Estimates, from a fitted model

Columns: ML-estimated band gap energy [eV]; ML-estimated Debye temperature [kelvin]; ML-estimated maximum zone-centre phonon frequency [meV]; ML-estimated thermal conductivity [W/(m K)]
Ga4GeSe7 is 2.48, 230, 37.5, 1.3
Na0.2K0.8Ti2BiO6 is 3.34, 420, 102, 1.7
Mo0.3W0.7Se2 (P63/mmc) is 1.58, 240, 42.0, 25
Zn2PrRbBr2O3 is 4.93, 210, 82.9, 1.4
Gd2AlTlS6 is 2.37, 230, 55.0, 0.9
Zn3K2Te4 is 2.52, 170, 25.3, 1.0
Nd0.54Gd0.46AlO3 (R-3c) is 6.40, 580, 96.3, 4.8
Mg2Mn3NaO8 is 1.87, 570, 85.9, 4.4
TlPS4 is 2.47, 170, 75.5, 1.0
Rb4Na2TeO6 is 3.25, 260, 80.4, 0.9
Ga0.98Al0.02Se is 2.12, 210, 41.3, 12
Sn3Ba4S9Cl2 is 2.38, 210, 48.0, 0.78
Cs4SnPb3Cl12 (Pnma) is 2.68, 150, 26.2, 0.36
Cu1.8Te0.4S0.6 is 1.34, 230, 38.2, 1.6
BeRb2Ge3Te8 is 1.03, 140, 55.6, 0.71
Al0.73Mn0.27N is 3.13, 750, 96.7, 20
Ca3CdS4 is 3.58, 360, 34.1, 3.8
Ta3Br8 is 0.72, 150, 34.7, 1.4
CI0.4Br3.6 is 2.97, 120, 116, 0.9
NaSb0.8Nb0.2S2 is 1.63, 230, 44.3, 0.8
Ga4LaKSe8 is 2.56, 210, 37.3, 0.69
Ce5As2S9Cl3 is 2.27, 260, 45.6, 1.0
LaSmO3 is 5.15, 390, 71.3, 2.1
Zn1.19Pd0.001O0.809 is 2.02, 370, 69.5, 3.4